* intermetallic BaYAl6Cu2(103) slab (I4mm, No. 107): ML-DFT-r2SCAN surface energy σ 1.1 J/m^2
* strontium nickel arsenide Sr2NiAs2 (C2/m, No. 12), (31-1) facet: ML-DFT-PBEsol surface energy σ 0.7 J/m^2
* cadmium beryllium selenide CdBeSe2 (Pmc21, No. 26), (110) facet: ML-DFT-r2SCAN surface energy σ 0.3 J/m^2
* PaSI3(110) slab (P2/c, No. 13): ML-r2SCAN+rVV10 surface energy σ 0.1 J/m^2
* intermetallic Nb6Cu7(01-15) slab (R-3m, No. 166): ML-DFT-r2SCAN surface energy σ 2.3 J/m^2
* HgGa3SbAs(10-1) slab (P21/m, No. 11): ML-r2SCAN+rVV10 surface energy σ 0.5 J/m^2
* strontium gold arsenide SrAu2As2 (P4/nmm, No. 129), (101) facet: ML-DFT-r2SCAN surface energy σ 0.5 J/m^2
* Y3Ta3Te4O8 (C2/c), (22-1) surface: ML-r2SCAN+rVV10 surface energy σ 0.7 J/m^2
* BeGeAsP (I212121), (101) surface: ML-DFT-r2SCAN surface energy σ 1.1 J/m^2
* MgGa2CN4(112) slab (Imma, No. 74): ML-DFT-r2SCAN surface energy σ 1.0 J/m^2
* LuZn2NbRu4 (I4/mmm), (101) surface: ML-DFT-r2SCAN surface energy σ 2.2 J/m^2
* lithium iridium silicide LiIr2Si2 (P4/mbm, No. 127), (201) facet: ML-DFT-r2SCAN surface energy σ 1.5 J/m^2
* barium ruthenium arsenide BaRuAs (P4/nmm, No. 129), (112) facet: ML-DFT-r2SCAN surface energy σ 0.6 J/m^2
* ZnCoTe3O8(110) slab (C2, No. 5): ML-DFT-r2SCAN surface energy σ 0.4 J/m^2
* Y2Co2NiGe9Ir15(100) slab (Pmma, No. 51): ML-DFT-r2SCAN surface energy σ 1.8 J/m^2
* Fe3AgPdSe4S2 (I4mm), (001) surface: ML-DFT-r2SCAN surface energy σ 0.3 J/m^2
* Co2SbP (Pmmn), (112) surface: ML-DFT-r2SCAN surface energy σ 1.2 J/m^2
* intermetallic SrRh3Mg2(121) slab (Imma, No. 74): ML-DFT-r2SCAN surface energy σ 1.3 J/m^2
* Th4Zr7N10 (P2/m), (10-1) surface: ML-DFT-r2SCAN surface energy σ 1.4 J/m^2
* ordered AuIn1.5Ga0.5(001) slab (P-4m2, No. 115): ML-DFT-r2SCAN surface energy σ 0.8 J/m^2
* scandium zirconium nitride Sc4ZrN5 (I4/m, No. 87), (231) facet: ML-DFT-r2SCAN surface energy σ 1.5 J/m^2
* SrBO2(O2) (Cm), (11-2) surface: ML-DFT-r2SCAN surface energy σ 0.5 J/m^2
* ordered Ba0.75Sr2.25O2(101) slab (P4/mnc, No. 128): ML-DFT-r2SCAN surface energy σ 0.4 J/m^2
* Cs3K6Hg2Ge2As4P3(100) slab (C2, No. 5): ML-r2SCAN+rVV10 surface energy σ 0.3 J/m^2